Estimates, from a fitted model

Columns: ML-estimated heat of formation [eV/atom]; ML-estimated mean atomic volume [Å³]
Li4Y2U2SiO13 | -3.23 12.3
K2PaCl7 | -2.22 30
Cs2PuAgCl6 | -2.10 31
UHO3 | -2.75 12.8
Li6U2As4S2O15 | -2.15 14.2
O5TeTh | -2.44 13.4
La2Th3Co10P9 | -1.02 15.5
Zr8U3Mo3N4O28 | -2.97 12.9
NpPt | -0.86 22
ZnO4U | -2.77 12.9
PaMo13 | 0.01 16.2
PoS2 | -0.05 26
Ge6Np (Cmcm) | -0.18 19.3
U2.29Ti0.71O6 | -3.61 13.2
Th1.22In0.78 | -0.40 30
CaPuO3 | -3.47 14.3
Np2S5 | -1.55 21
PaF5 (C2/m) | -3.87 15.2
U2Sb | -0.36 25
NpF2 | -3.68 15.3
Rb2PoCl6 | -1.50 30
U15Sn4 | -0.13 23
NpS2 | -1.84 21
Zr0.5U0.5Hg2 | -0.22 22